These calculated values have been blurred a little, so none is exact

Task: estimate the approximate HSE06 result for a defect pair of Zr on the Hf site and Ta on the Hf site in polar orthorhombic hafnium oxide (Pca2$_{1}$).
Answer: (0/-1) CTL above the VBM 5.29 eV

Task: estimate the approximate HSE06 result for a defect pair of an interstitial H atom and Cl on the C site in 4H-silicon carbide (remark: Cl_C–H_i(+4) may not be converged).
Answer: E$_{b}$ (energy cost of separating the pair) for p-type limit, E$_{F}$ = E$_{v}$ -1.08 eV

Task: estimate the approximate HSE06 result for a defect pair of Hf on the Al site and Ca on the Al site in α-alumina (R$\bar{3}$c).
Answer: (+1/0) CTL below the CBM 6.99 eV